Neural-network predictions for possibly hypothetical materials:

formula & method & remark & result \\
\hline
tetragonal CuInSe2(101) on monoclinic TaON(11-1) & ML-r2SCAN+rVV10 with HSE06 band edges & - & valence band offset ΔE_v (positive if lower in TaON) 1.92 eV \\
cubic Cs2PbCl6(111) on trigonal CaCd2As2(0001) & ML-r2SCAN+rVV10 with HSE06 band edges & - & valence band offset ΔE_v (positive if lower in CaCd2As2) -2.26 eV \\
orthorhombic RuAl2(001) on tetragonal Zr3GeO8(001) & ML-r2SCAN+rVV10 with HSE06 band edges & - & valence band offset ΔE_v (positive if lower in Zr3GeO8) 4.55 eV \\
rhombohedral CaCN2(01-12) on cubic SiGe(110) & ML-r2SCAN+rVV10 with HSE06 band edges & - & valence band offset ΔE_v (positive if lower in SiGe) -2.97 eV \\
trigonal Te(10-10) on orthorhombic RbO(011) & ML-r2SCAN+rVV10 with HSE06 band edges & - & valence band offset ΔE_v (positive if lower in RbO) 0.41 eV \\
Cmcm InVO4(011) on I41/amd YPO4(110), fit 2 & ML-r2SCAN+rVV10 with HSE06 band edges & - & valence band offset ΔE_v (positive if lower in YPO4) 0.09 eV \\
rhombohedral RbNdS2(0001) on rhombohedral Ba3V2O8(0001) & ML-r2SCAN+rVV10 with HSE06 band edges & 4f levels left out & valence band offset ΔE_v (positive if lower in Ba3V2O8) 2.01 eV \\
orthorhombic BaSiO3(001) on tetragonal Cu2ZnSnS4(001), fit 2 & ML-r2SCAN+rVV10 with HSE06 band edges & - & valence band offset ΔE_v (positive if lower in Cu2ZnSnS4) -2.74 eV \\
orthorhombic Ta3N5(001) on cubic CdF2(111) & ML-r2SCAN+rVV10 with HSE06 band edges & - & valence band offset ΔE_v (positive if lower in CdF2) 4.04 eV \\
P2/c Lu2WO6(001) on Ibam Ba2ZnAs2(010) & ML-r2SCAN+rVV10 with HSE06 band edges & - & valence band offset ΔE_v (positive if lower in Ba2ZnAs2) -3.79 eV \\
P42/mnm GeO2(100) on Pm-3m SrTiO3(110) & ML-r2SCAN+rVV10 with HSE06 band edges & - & valence band offset ΔE_v (positive if lower in SrTiO3) -0.37 eV \\
tetragonal ThOTe(001) on tetragonal InGaP2(100) [zincblende (110)] & ML-r2SCAN+rVV10 with HSE06 band edges & - & valence band offset ΔE_v (positive if lower in InGaP2) -0.19 eV \\
cubic InP(110) on cubic SiC2N4(100) & ML-r2SCAN+rVV10 with HSE06 band edges & - & valence band offset ΔE_v (positive if lower in SiC2N4) 1.44 eV \\
monoclinic AlGa3N4(010) [wurtzite (11-20)] on orthorhombic K2S3(010) & ML-r2SCAN+rVV10 with HSE06 band edges & - & valence band offset ΔE_v (positive if lower in K2S3) -0.56 eV \\
cubic Si(111) on hexagonal CuAlO2(10-10) & ML-r2SCAN+rVV10 with HSE06 band edges & - & valence band offset ΔE_v (positive if lower in CuAlO2) 1.55 eV \\
Pm-3m BaZrO3(100) on I-42d SiO2(100), fit 3 & ML-r2SCAN+rVV10 with HSE06 band edges & - & valence band offset ΔE_v (positive if lower in SiO2) 2.23 eV \\
rhombohedral CaCO3(21-34) on tetragonal CuInS2(110), fit 2 & ML-r2SCAN+rVV10 with HSE06 band edges & - & valence band offset ΔE_v (positive if lower in CuInS2) -2.72 eV \\
cubic CsPbF3(110) on cubic SrF2(110) & ML-r2SCAN+rVV10 with HSE06 band edges & - & valence band offset ΔE_v (positive if lower in SrF2) 4.27 eV \\
Pm-3m RbCaF3(100) on I4/mmm Rb2HgO2(001) & ML-r2SCAN+rVV10 with HSE06 band edges & - & valence band offset ΔE_v (positive if lower in Rb2HgO2) -2.86 eV \\
F-43m AlAs(110) on P42/nmc HfO2(100), fit 2 & ML-r2SCAN+rVV10 with HSE06 band edges & - & valence band offset ΔE_v (positive if lower in HfO2) 3.79 eV \\
cubic CaTe(100) on tetragonal AlInP2(112) [zincblende (110)], fit 3 & ML-r2SCAN+rVV10 with HSE06 band edges & - & valence band offset ΔE_v (positive if lower in AlInP2) 0.37 eV \\
Fm-3m CeO2(111) on P213 ZrOS(110) & ML-r2SCAN+rVV10 with HSE06 band edges & - & valence band offset ΔE_v (positive if lower in ZrOS) -1.52 eV \\
orthorhombic MgB7(011) on trigonal SrMg2Sb2(10-11), fit 2 & ML-r2SCAN+rVV10 with HSE06 band edges & - & valence band offset ΔE_v (positive if lower in SrMg2Sb2) -0.45 eV \\
C2/c YNbO4(010) on Fd-3m Si(100), fit 4 & ML-r2SCAN+rVV10 with HSE06 band edges & - & valence band offset ΔE_v (positive if lower in Si) -4.08 eV \\